Surrogate-model predictions

- fluorite ThO<sub>2</sub>(110) grown on ilmenite-type CaSnO<sub>3</sub>(10-14): estimated r2SCAN+rVV10 work of separation 1.6 J/m²
- cubic Si(100) grown on cubic RbCaF<sub>3</sub>(100): estimated r2SCAN+rVV10 work of separation 0.6 J/m²
- orthorhombic W<sub>2</sub>C(111) grown on tetragonal WSi<sub>2</sub>(001): estimated r2SCAN+rVV10 work of separation 4.4 J/m²
- P-4m2 InGaP2(100) [zincblende (110)] on P63mc PbI2(0001): estimated r2SCAN+rVV10 work of separation 0.2 J/m²
- tetragonal WSi<sub>2</sub>(001) grown on hexagonal NbSi<sub>2</sub>(10-10): estimated r2SCAN+rVV10 work of separation 3.4 J/m²
- orthorhombic InS(101) grown on cubic Li<sub>2</sub>Te(111): estimated r2SCAN+rVV10 work of separation 0.5 J/m²
- P6/mmm ThNi2(10-11) on Fd-3m Ge(111): estimated r2SCAN+rVV10 (remark: this method failed a lab check: work of separation) work of separation 2.4 J/m²
- Pna21 MgGeN2(010) on Fm-3m HfO2(110): estimated r2SCAN+rVV10 work of separation 1.6 J/m²
- Rh(111) on Pd2Si(10−11) (Fe2P structure): estimated r2SCAN+rVV10 (remark: this method has passed no lab check, and failed one on pairs that react) work of separation 3.6 J/m²
- cubic LaSn<sub>3</sub>(100) grown on rutile IrO<sub>2</sub>(110): estimated r2SCAN+rVV10 work of separation 3.2 J/m²
- polar orthorhombic hafnia-structured ZrO<sub>2</sub>(210) covered by Cu(001): estimated r2SCAN+rVV10 (remark: this method failed a lab check: a work of adhesion's change between two substrates) work of separation 1.2 J/m²
- tetragonal Ta<sub>5</sub>Ge<sub>3</sub>(110) grown on cubic Ni<sub>3</sub>Ge(110): estimated r2SCAN+rVV10 work of separation 5.4 J/m²